Estimated by a model fitted to DFT

crystal; functional; remark; ideal work of separation [J m-2]
MoB2(01-12) on a Sr2NI(0001) substrate; surrogate r²SCAN+rVV10; this method failed a lab check: work of separation; 0.6
BaZnOS(010) on a SnF4(001) substrate; surrogate r²SCAN+rVV10; -; 0.5